Estimates for ideal, clean interfaces

Fm-3m Mg2Sn(110) on top of Fm-3m MgO(100); ML-estimated r2SCAN+rVV10; work of separation: 0.44 J m-2
P-4m2 CdZnTe2(112) [zincblende (110)] on top of F-43m InAs(100); ML-estimated r2SCAN+rVV10; work of separation: 0.66 J m-2
Pmmn Cu3Al(001) on top of Pm-3m CuAu3(111); ML-estimated r2SCAN+rVV10; work of separation: 2.78 J m-2
P-3m1 SiTe2(0001) on top of I4/mmm Pa(110); ML-estimated r2SCAN+rVV10; work of separation: 2.36 J m-2
Pnma Ba3GeO(010) on I-42m Cu2CdSnS4(001); ML-estimated r2SCAN+rVV10; work of separation: 1.23 J m-2
I4/mcm W2B(101) on P6/mmm TaB2(0001); ML-estimated r2SCAN+rVV10; work of separation: 5.8 J m-2
Pnma Ru2Si(010) on P42/mnm GeO2(110); ML-estimated r2SCAN+rVV10 (remark: this method failed a lab check: work of separation); work of separation: 1.43 J m-2
P63/mmc AuSn(0001) on top of Pnnm OsP2(010); ML-estimated r2SCAN+rVV10 (remark: this method failed a lab check: work of separation); work of separation: 1.77 J m-2
I4/mmm HfH2(101) on top of P6222 NbSi2(10-10); ML-estimated r2SCAN+rVV10; work of separation: 2.58 J m-2
Pnma Ni3B(001) on top of Fddd InOF(100); ML-estimated r2SCAN+rVV10 (remark: this method failed a lab check: work of separation); work of separation: 2.25 J m-2
Pbcm CaNb2O4(010) on top of I-42d CuAlS2(101); ML-estimated r2SCAN+rVV10; work of separation: 0.95 J m-2
Pnma Co2Si(100) on top of I41/a SrWO4(112); ML-estimated r2SCAN+rVV10 (remark: this method failed a lab check: work of separation); work of separation: 1.38 J m-2
Pm-3n V3Sb(111) on top of R-3m SrUO4(01-12); ML-estimated r2SCAN+rVV10 (remark: this method failed a lab check: work of separation); work of separation: 3.18 J m-2
I4/mmm MoSi2(110) on top of P63/mmc TaS2(0001); ML-estimated r2SCAN+rVV10; work of separation: 1.4 J m-2
P63/mmc Pt2Si3(10-10) on top of Fd-3m Ge(100); ML-estimated r2SCAN+rVV10 (remark: this method failed a lab check: work of separation); work of separation: 1.92 J m-2
Cmcm ZrSi2(021) on R-3 CaSnO3(10-14); ML-estimated r2SCAN+rVV10 (remark: this method failed a lab check: work of separation); work of separation: 1.74 J m-2
Pmmn TaNi3(010) on I41/amd GdVO4(110); ML-estimated r2SCAN+rVV10 (remark: this method failed a lab check: work of separation); work of separation: 1.82 J m-2
Fd-3m LiGa(110) on top of P3121 Te(10-10); ML-estimated r2SCAN+rVV10 (remark: this method failed a lab check: work of separation); work of separation: 1.17 J m-2
I4/mmm Pa(101) on top of P63/mmc Hf2S(0001); ML-estimated r2SCAN+rVV10; work of separation: 3.44 J m-2
Cr(110) in contact with TaB(111); ML-estimated r2SCAN+rVV10 (remark: this method has passed no lab check, and failed one on pairs that react); work of separation: 4.42 J m-2
R-3m Bi(01-15) on Cmcm Pd3Te2(110); ML-estimated r2SCAN+rVV10; work of separation: 1.39 J m-2
Pm-3m BaSnO3(110) on top of F-43m TiPtGe(100); ML-estimated r2SCAN+rVV10; work of separation: 2.53 J m-2
Ca(001) in contact with tungsten carbide-type TaN(10−10); ML-estimated r2SCAN+rVV10 (remark: this method has passed no lab check, and failed one on pairs that react); work of separation: 2.1 J m-2
Im-3m Cs(110) on top of P3112 V6C5(0001); ML-estimated r2SCAN+rVV10; work of separation: 1.07 J m-2
P4/nmm Ba2OTe(001) on top of Fm-3m SrF2(111); ML-estimated r2SCAN+rVV10; work of separation: 0.28 J m-2
P63/mmc Ta4AlC3(0001) on Fm-3m Co2FeAl(110); ML-estimated r2SCAN+rVV10; work of separation: 4.93 J m-2
Fm-3m MgSe(100) on top of Pa-3 RuS2(100); ML-estimated r2SCAN+rVV10; work of separation: 1.3 J m-2
Fm-3m Pt(111) on top of Cmcm CaPtO3(110); ML-estimated r2SCAN+rVV10 (remark: this method failed a lab check: work of separation); work of separation: 2.5 J m-2
F-43m ZnTe(110) on P-4m2 AlInAs2(112) [zincblende (110)]; ML-estimated r2SCAN+rVV10; work of separation: 1.24 J m-2
Fm-3m NdSb(100) on Pm-3m TiRu(111); ML-estimated r2SCAN+rVV10; work of separation: 2.61 J m-2
P42/nmc Nb4O5(100) on top of Fm-3m La(100); ML-estimated r2SCAN+rVV10; work of separation: 3.18 J m-2
Ga(010) on V-ended V3Si(111) (A15 structure); ML-estimated r2SCAN+rVV10 (remark: this method has passed no lab check, and failed one on pairs that react); work of separation: 3.73 J m-2